Learned estimates of DFT results for known or invented materials (not simulated directly):

[ML-r2SCAN meta-GGA] largely disordered HfY/a-Al2O3, with 2 O/nm² at the interface (remark: a learned potential made the glass; this method failed a lab check): EWF = 3.29 eV
[ML-HSE06 hybrid DFT] Ti2LaC2 (space group Immm, no. 71): predicted electronic band gap = 0.00 eV
[an ML model of a learned potential] amorphous Ga0.07Ge0.1As0.08Se0.47S0.28: density = 3.61 g cm⁻³
[ML-r2SCAN meta-GGA] PdSi on Cd2SeTe(001): interfacial energy γ = 0.69 J m⁻²
[ML-r2SCAN meta-GGA] Bi3Au/a-SiO2 (remark: a learned potential made the glass): unrelaxed work of adhesion = 0.04 J m⁻²
[ML-r2SCAN+rVV10 with HSE06 band edges] Sc4HgAs4Se (space group R3m, no. 160), Se-on-As antisite defect (Se_As), in the growth that favours it most (remark: further charges may be stable): formation energy ΔEf with the Fermi level at the center of the bandgap = 0.27 eV
[ML-r2SCAN meta-GGA] Sn3Al3Li3As2Se15 (space group I-4, no. 82): electron effective mass = 0.99 m_0
[ML-r2SCAN meta-GGA] Ta4CuLi3O12 (space group P1, no. 1) (remark: without LO-TO splitting): top zone-centre optical mode = 906 cm-1
[ML-RPBE] (0001) AuNiSr2 surface (space group R3m, no. 160): E_ads(H) from RPBE = -0.36 eV
[ML-HSE06 hybrid DFT] Na2Mg25Te26 (space group P-4m2): predicted electronic band gap = 2.83 eV
[ML-r2SCAN meta-GGA] largely disordered Al3Lu/a-HfO2 (remark: a learned potential made the glass): unrelaxed work of adhesion = 2.65 J m⁻²
[ML-r2SCAN+rVV10] I-42m Cu2HgSiTe4(001) on Ia-3 Sc2O3(100) (remark: this method failed a lab check): work of separation = 0.89 J m⁻²
[ML-r2SCAN with HSE06 band edges] Hg2P3Cl (space group C2/c, no. 15), O dopant on a Cl site (O_Cl), in the growth that favours it most (remark: further charges may be stable): formation energy ΔEf with the Fermi level at the center of the bandgap = 1.12 eV
[ML-r2SCAN+rVV10] ZrB2(0001) [P6/mmm]/MgAl2C2(10-11) [P-3m1] junction, fit 3 (remark: this method failed a lab check): work of separation = 2.57 J m⁻²
[an ML model of the study of a defect (r2SCAN, against HSE06's band edges)] bismuth metasilicate (Bi2SiO5) (space group Cmc2_1, no. 36), Sn dopant on a Bi site (Sn_Bi) (remark: further charges may be stable): defect formation energy E_f (EF at midgap, most favorable chemical potentials) = 1.74 eV
[ML-r2SCAN+U] Cr4HoCa3O11 (space group P1, no. 1): modulus of rigidity = 97 GPa
[ML-r2SCAN+rVV10 with HSE06 band edges] PtIn2(111) [Fm-3m] contact to Ta2O5(100) [C2/c] (remark: this method failed a lab check): n-type Schottky barrier = 0.31 eV
[ML-r2SCAN+rVV10 with HSE06 band edges] LaLuO3(100) [Pnma] deposited on CaCN2(11-20) [R-3m]: barrier height for holes going from LaLuO3 to CaCN2 = -0.85 eV
[ML-r2SCAN meta-GGA] ordered Mn3In0.5Al0.5 (space group Pm-3, no. 200): E_form = -0.06 eV atom⁻¹
[ML-r2SCAN meta-GGA] MgPb4SeS4 (space group I4/m, no. 87), at 300 K: lattice thermal conductivity without isotope scattering = 1.03 W/mK
[ML-r2SCAN on a learned potential's paths] cobalt monocarbide (CoC) (space group P6_3/mmc, no. 194), C vacancy hopping, path: the easiest: E_mig = 1.77 eV
[ML-r2SCAN+rVV10] tellurium(IV) oxide (TeO2) (space group P6_3/m, no. 176), (11-20) slab: IP = 6.37 eV
[ML-r2SCAN meta-GGA] (-131) BaLi3SbO5 surface (space group P-1, no. 2): surface energy per unit area = 0.80 J m⁻²
[ML-r2SCAN+rVV10] ZnCa8Sb5 (space group I-4, no. 82): modulus of rigidity = 23.0 GPa